At the ML-r2SCAN level, a (001)-oriented surface of CaAu [Cmcm] shows a tensile surface stress averaged over directions of 0.62 N/m.
At the ML-r2SCAN level, BLaV2O8 [I-4m2] shows a hole polaron binding of 338 meV.
According to ML-r2SCAN, Li8Hf7N12 [C2/m] (300 K) has a lattice thermal conductivity in 100 nm grains of 4.4 W/(m K).
At the ML-r2SCAN+U level, Na2CuMoO4 [Pc] shows a widest phonon gap of 86 cm-1.
At the ML-r2SCAN+U level, PRhC4 [Cmmm] shows a resistivity times mean free path of 38.1 ×10⁻¹⁶ Ω m².
According to ML-r2SCAN+rVV10 with HSE06 band edges, a Cd-on-Th antisite defect in K2CdThS4 [P2/m] (Δμ at the growth limit of lowest defect ΔHf) (remark: further charges may be stable) has a formation energy with Fermi level at valence band top (charge +1) of 1.25 eV.
According to ML-r2SCAN+rVV10 shifted to the HSE06 gap, Ge13H13ClN2O2 [P21] has a refractive index at 589 nm of 2.55.
At the ML-r2SCAN level, Pd3AuAs8 [R-3] shows a width of hyperbolic range of 0.000 eV.
According to ML-r2SCAN+rVV10, C6H5BrN2O2 [P-1] has a longitudinal sound speed of 3.34 km/s.
According to ML-r2SCAN, UHf4P5 [R-3m] has an elastic constant (C12) of 75 GPa.
According to ML-r2SCAN, Ca5CuAg2 [Pbam] has a volume of 29.0 Å³/atom.
According to ML-r2SCAN, YRh5Mg2 [Immm] has a reflectance (650 nm) of 64.9 %.